Formula	Symmetry	System	Method	Remark	Formation energy in the +1 charge state with the Fermi level at the valence band maximum [eV]
Ba3 F10 Hf1	Cmcm, No. 63	Ta-for-Hf substitution, under the most favorable growth conditions for the defect	ML-r²SCAN with HSE06 band edges	further charges may be stable	-5.18
ordered Cd$_{0.25}$Zn$_{0.75}$S	P-43m, No. 215	Zn on the S site, under the most favorable growth conditions for the defect	ML-r²SCAN with HSE06 band edges	further charges may be stable	1.23
B1 Se3 Tl3	P2$_{1}$/m, No. 11	F-for-Se substitution, under the most favorable growth conditions for the defect	ML-r²SCAN+rVV10 with HSE06 band edges	further charges may be stable	0.29
lithium ditungstate (Li$_{2}$W$_{2}$O$_{7}$)	P-1, No. 2	N-for-O substitution, under the most favorable growth conditions for the defect	ML-r²SCAN with HSE06 band edges	further charges may be stable	1.84